Values estimated by a neural network:

- HfAg₂O₃ (R3c), (112̄0) surface plane: ML-r2SCAN+rVV10 ionization potential 5.70 eV
- SnBeK₂Se₄ (I4̄2m), (100) surface plane: ML-r2SCAN+rVV10 ionization potential 5.94 eV
- CsScF4 (P-62m), (11-21) surface: ML-r2SCAN+rVV10 ionization potential 8.17 eV
- CdGaSbSe (Pmn21), (010) surface: ML-r2SCAN meta-GGA ionization potential 4.82 eV
- Rb₂FrGe₃H₉ (Pna2₁), (100) surface plane: ML-r2SCAN+rVV10 ionization potential 4.20 eV
- ZnCs₂GeSe₄ (I4̄2m), (100) surface plane: ML-r2SCAN+rVV10 ionization potential 5.52 eV
- germanium telluride (Pmn2₁), (010) surface plane: ML-r2SCAN+rVV10 ionization potential 4.51 eV
- HgRb₂SiSe₄ (I4̄2m), (102) surface plane: ML-r2SCAN meta-GGA ionization potential 4.43 eV
- AgNdBaTe₃ (Cmcm), (011) surface plane: ML-r2SCAN meta-GGA (remark: 4f levels left out) ionization potential 5.10 eV
- SnSrLi₂S₄ (I4̄2m), (100) surface plane: ML-r2SCAN meta-GGA ionization potential 6.81 eV
- SnGeSi₈ (Cm), (201̄) surface plane: ML-r2SCAN meta-GGA ionization potential 4.90 eV
- titanium orthosilicate (I4₁/amd), (102) surface plane: ML-r2SCAN+rVV10 ionization potential 7.98 eV
- copper selenite (P1), (100) surface plane: ML-r2SCAN meta-GGA ionization potential 6.37 eV
- SrGe2O3 (Pnma), (001) surface: ML-r2SCAN meta-GGA ionization potential 4.97 eV
- La₂SrSe₂F₄ (I4/mmm), (001) surface plane: ML-r2SCAN meta-GGA ionization potential 6.48 eV
- FrRb2Au3P2 (R-3m), (0001) surface: ML-r2SCAN+rVV10 ionization potential 2.29 eV